Machine-learning estimates, not calculations

zinc-blende GaAs, complex of an interstitial Li atom and F on the As sublattice at nearest-neighbour separation | ML-HSE06 (remark: shallow levels aren't counted) | location of ε(+3/+1) above the valence band edge: 0.29 eV
monoclinic ZrO2 (space group P21/c), substitutional W on the Zr site adjacent to Be occupying one Zr site | surrogate HSE06 (remark: shallow levels aren't counted) | transition level above valence band (-1/-2): 4.02 eV